an ML model of the study of a defect (r²SCAN, against HSE06's band edges, with one trapped carrier's self-interaction removed) predicts that an arsenic dopant on a selenium site (AsSe) in ZnBeSe2 (Pna2_1) (remark: further charges may be stable) has a defect's formation energy in mid-gap, under the growth that favours it of 0.21 eV.
ML-r²SCAN with HSE06 band edges predicts that the MoN/diamond(001) interface (remark: this method failed a lab check) has an electron barrier of 4.13 eV.
ML-r²SCAN+rVV10 gives Ir4Bi3Sb2S3 (R3) a shear modulus of 73 GPa.
ML-GGA-PBEsol predicts that the (100) face of TiFe2Cu2Si (F-43m) has a surface energy of 2.26 J/m2.
ML-r²SCAN+D4 gives BaNiPuS3 (Cmcm) a bulk modulus of 60 GPa.
ML-r²SCAN+rVV10 with HSE06 band edges gives the Fe(110)/fluorite-structured CeO2(111) interface an electron barrier of 0.72 eV.
ML-r²SCAN predicts that Sr4Bi2CaTaO12 (P2/m) has a predicted band gap of 0.00 eV.
ML-HSE gives the (10-17) face of Fr3YbPa4N6F8 (R-3m) (from the bulk band edges) an ionization energy of 4.32 eV.
ML-r²SCAN predicts that a neutral vacant boron site (VB) in mullite-type Al5O6(BO3) (B-rich limit) has a formation energy of 11.02 eV.
ML-r²SCAN+rVV10 with HSE06 band edges gives a film of Ba2ZrS4(001) (I4/mmm) on Ba3P14(010) (P2_1/c) a valence offset (film less substrate) of -0.08 eV.
ML-r²SCAN gives the (010) surface of HfGe3O8 (Cm) (from the bulk band edges) an ionization energy of 7.92 eV.
ML-r²SCAN+rVV10 gives the (110) surface of NaInSe2 (I-42d) an ionization energy of 5.84 eV.
ML-HSE gives La4Sc4Cr6O21 (P3_221) a predicted band gap of 4.13 eV.
ML-HSE06 + spin-orbit coupling gives In0.6875Al0.3125As0.6875P0.3125/Zn0.875Mg0.125Se on InP(001) (remark: this method failed a lab check) an electron barrier from the first layer into the second of 0.20 eV.
ML-DD-r²SCANH with spin-orbit coupling predicts that Ca3MoO6 (R3) has a predicted band gap of 5.03 eV.
ML-r²SCAN+rVV10 predicts that glassy Ni-N (28 at.% N, balance Ni, mass density 2.789 g cm⁻³) (remark: a learned potential made the glass) has a Young's modulus of 206 GPa.
ML-r²SCAN+rVV10 gives ML α-In2Se3 (tetrahedral In down) supported on NiSi2(110) a unrelaxed work of separation of 0.33 J/m².
ML-r²SCAN predicts that glassy HfAlSrON (25.3 at.% Hf, 10.8 at.% Al, 5.4 at.% Sr, 31.6 at.% O and 26.9 at.% N) (remark: a learned potential made the glass) has a static dielectric constant of 18.1.
ML-r²SCAN+rVV10 predicts that glassy indium tin tungsten tantalum oxide (In0.5Sn0.26W0.15Ta0.09O1.945) (remark: a learned potential made the glass) has a density of 6.97 g/cm³.
ML-r²SCAN predicts that Ba3V3Tc2As4Pt2 (Pmn2_1) has a shear modulus of 34.0 GPa.
ML-r²SCAN+rVV10 gives ML TiS3 supported on Ni(111) a unrelaxed work of separation of 2.31 J/m².
ML-r²SCAN predicts that YEr3As3 (C2/m) has a formation energy of -1.47 eV/atom.
ML-r²SCAN gives Hf2Ag2HgGeS8 (Pmn21) a static dielectric constant of 16.0.
ML-r²SCAN predicts that Tl3Ga9O2S13 (P-6) has a predicted band gap of 2.49 eV.
ML-r²SCAN+rVV10 predicts that the (13-1) face of Ca4Be6TeP6 (Pm) has an ionization energy of 4.19 eV.
ML-r²SCAN+rVV10 predicts that PtNpBr6 (C2) has a mean electron effective mass of 7.9 m_e.
ML-r²SCAN predicts that a neutral vacant oxygen site (VO) in Mg6GaFe6As3O4 (P4mm) (O-rich limit) has a formation energy of 5.47 eV.
ML-r²SCAN predicts that Ba2B10O17 (P-1) has an electronic permittivity of 2.64.
an ML model of a learned potential gives glassy Te-Al-Ga (17 at.% Al and 10 at.% Ga, balance Te) a density of 5.11 g/cm³.
ML-r²SCAN+rVV10 predicts that glassy hafnium aluminum zirconium silicon oxide (Hf0.71Al0.18Zr0.07Si0.04O1.91) (remark: a learned potential made the glass) has a formation energy of -3.62 eV/atom.
ML-r²SCAN gives AlGe (I4_1/a) a predicted band gap of 0.00 eV.
ML-r²SCAN+rVV10 predicts that Na8NpI6Br5Cl (R-3) (remark: without LO-TO splitting) has a highest zone-center phonon frequency of 217 cm-1.